A fitted model's guesses for real and hypothetical materials (not first-principles results).

formula, space group, method, total IR intensity [km/mol]
monoclinic La₂TiO₅, C2/c, ML-r²SCAN, 8646
orthorhombic La₂Se₂S₇, Pnnm, ML-r2SCAN+U and HSE06, 3605